SrCa2O3 (Immm), interstitial Ge by ML-r²SCAN, against HSE06's band edges -> deepest defect level measured from the nearest band edge 2.05 eV
Cu2GeHgS4 (Pmn21, #31), interstitial Al atom (Al_{i}) by ML-r²SCAN, against HSE06's band edges -> deepest defect level measured from the nearest band edge 0.336 eV
KPdSe (P21/c), interstitial H by ML-r²SCAN, against HSE06's band edges -> deepest defect level measured from the nearest band edge 0.331 eV
Ba3SnTe4 (Cmmm, #65), K replacing Ba (K_{Ba}) by ML-r²SCAN, against HSE06's band edges -> deepest defect level measured from the nearest band edge 0.347 eV